Estimated by a model fitted to DFT

Compound, Method, Work of interfacial separation [J m⁻²]
I4/mmm La2O2Te(103) on P63/mmc BaAgP(0001), estimated r2SCAN+rVV10, 0.48
BaCu2O2(001)/ThOTe(001), estimated r2SCAN+rVV10, 0.67